Machine-learning estimates, not calculations

Compound  Method  Remark  W$_{sep}$ [J/m²]
LaS(100) on PtSi(011)  ML-predicted r2SCAN+rVV10  -  1.97
interface between Ir(111) and fluorite-structured BaF$_{2}$(110)  ML-predicted r2SCAN+rVV10  this method failed a lab check: a work of adhesion's change between two substrates  0.5
V$_{3}$Ge(110) on Ta$_{5}$B$_{6}$(010)  ML-predicted r2SCAN+rVV10  -  5.81
MgCu$_{2}$(100) on Li(100)  ML-predicted r2SCAN+rVV10  -  2.03
interface between Ni(111) and cubic perovskite-structured SrVO$_{3}$(110)  ML-predicted r2SCAN+rVV10  this method has passed no lab check, and failed one on pairs that react  1.48
NiSi(111) on Pm(0001)  ML-predicted r2SCAN+rVV10  -  3.44
MgAg(110) on TaP(103)  ML-predicted r2SCAN+rVV10  -  1.84
Pt(100) on Cu$_{2}$GeTe$_{3}$(121)  ML-predicted r2SCAN+rVV10  -  2.98